Machine-learning estimates, not calculations

| Compound | Theory | Remark | Result |
|---|---|---|---|
| GdSb(100) on a Ti5Si4(001) substrate | ML-estimated r²SCAN+rVV10 | - | separation work 1.97 J/m2 |
| Sc2O2S(0001) on a Ge2As2Te5(0001) substrate | ML-estimated r²SCAN+rVV10 | - | separation work 0.26 J/m2 |
| Pm-3m FeRh(110) on Pnnm RuSb2(010) | ML-estimated r²SCAN+rVV10 | this method failed a lab check: work of separation | separation work 2.25 J/m2 |
| Au(100) on a Nb3Sn(100) substrate | ML-estimated r²SCAN+rVV10 | - | separation work 3.46 J/m2 |
| FePt(101) on a Mg2PN3(100) substrate | ML-estimated r²SCAN+rVV10 | this method failed a lab check: work of separation | separation work 1.29 J/m2 |
| Re(0001) bonded to KCl(001) | ML-estimated r²SCAN+rVV10 | this method failed a lab check: a work of adhesion's change between two substrates | ideal work of separation (W_sep) 0.36 J/m2 |
| Ti5Te4(110) on a Bi2O2S(021) substrate | ML-estimated r²SCAN+rVV10 | this method failed a lab check: work of separation | separation work 0.79 J/m2 |
| PdAs2(100) on a Si(100) substrate | ML-estimated r²SCAN+rVV10 | this method failed a lab check: work of separation | separation work 1.84 J/m2 |
| AlTi4N3(0001) on a SiC(111)B [F-43m] substrate | ML-estimated r²SCAN+rVV10 | this method failed a lab check: work of separation | separation work 6.16 J/m2 |
| I-42d SiO2(110) on P63/mmc CuScO2(11-22) | ML-estimated r²SCAN+rVV10 | - | separation work 2.21 J/m2 |
| Bi3Se4(0001) on a VP(10-10) substrate | ML-estimated r²SCAN+rVV10 | - | separation work 1.42 J/m2 |
| Ni3Si(110) on a Ta(100) substrate | ML-estimated r²SCAN+rVV10 | - | separation work 5.89 J/m2 |
| PtSi(011) on a TaAs(001) substrate | ML-estimated r²SCAN+rVV10 | - | separation work 3.76 J/m2 |
| P63/mmc WB2(0001) on Cmcm ScSi(111) | ML-estimated r²SCAN+rVV10 | - | separation work 4.02 J/m2 |
| CuAl2(211) on a CdZnTe2(100) [zincblende (110)] substrate | ML-estimated r²SCAN+rVV10 | this method failed a lab check: work of separation | separation work 0.81 J/m2 |
| CuAu(110) on a ZrNi3(10-10) substrate | ML-estimated r²SCAN+rVV10 | - | separation work 3.48 J/m2 |
| Mo3B2(110) on a Fe3Al(100) substrate | ML-estimated r²SCAN+rVV10 | - | separation work 5.52 J/m2 |
| ZrGe2(001) on a MnSe(100) substrate | ML-estimated r²SCAN+rVV10 | this method failed a lab check: work of separation | separation work 1.15 J/m2 |
| Fd-3m SrPd2(111) on Pm-3m SrTl(100) | ML-estimated r²SCAN+rVV10 | - | separation work 1.82 J/m2 |
| Cu2WS4(001) on a K2SiF6(110) substrate | ML-estimated r²SCAN+rVV10 | - | separation work 0.17 J/m2 |
| Cr3C2(001) on a MgGeN2(010) substrate | ML-estimated r²SCAN+rVV10 | this method failed a lab check: work of separation | separation work 3.13 J/m2 |
| Ge(111) on a tetragonal HfO2(100) substrate | ML-estimated r²SCAN+rVV10 | - | separation work 1.01 J/m2 |
| Pd4S(110) on a Te(10-10) substrate | ML-estimated r²SCAN+rVV10 | this method failed a lab check: work of separation | separation work 2.21 J/m2 |
| MnPd(101) on a NbGa3(112) substrate | ML-estimated r²SCAN+rVV10 | - | separation work 2.97 J/m2 |